VMo6Ag (No. 123); ML-r2SCAN; elastic constant (C66) 85.4 GPa